ML-r2SCAN+rVV10 with HSE06 band edges predicts that the ZrN(100)/1L-PtS2 contact (remark: this method failed a lab check) has an electron barrier of 0.90 eV.